Estimated by a model fitted to DFT

Compound; Method; Remark; Result
CrB4 (100)/HgF2 (100) interface; estimated r2SCAN+rVV10; this method failed a lab check: work of separation; work per unit area to separate the interface into two free surfaces 4.04 J/m^2
TaB (111)/Ag (100) interface; estimated r2SCAN+rVV10; -; work per unit area to separate the interface into two free surfaces 2.76 J/m^2
Ba2ZnAs2 (110)/CdCl2 (0001) interface; estimated r2SCAN+rVV10; -; work per unit area to separate the interface into two free surfaces 0.29 J/m^2
TiN (001)–B-ended HfB2 (0001) (aluminium diboride structure) interface; estimated r2SCAN+rVV10; this method has passed no lab check, and failed one on pairs that react; reversible work per unit area to separate the interface into two free surfaces 2.48 J/m^2
I4/mmm NbGa3(101) on Fm-3m Th(111); estimated r2SCAN+rVV10; -; work per unit area to separate the interface into two free surfaces 2.97 J/m^2
BaNbO3 (110)/Zr5Te6 (11-20) interface; estimated r2SCAN+rVV10; -; work per unit area to separate the interface into two free surfaces 1.27 J/m^2
PrCd (110)/Ge2ON2 (110) interface; estimated r2SCAN+rVV10; this method failed a lab check: work of separation; work per unit area to separate the interface into two free surfaces 2.55 J/m^2
NiMnSb (110)/ThO2 (110) interface; estimated r2SCAN+rVV10; this method failed a lab check: work of separation; work per unit area to separate the interface into two free surfaces 1.73 J/m^2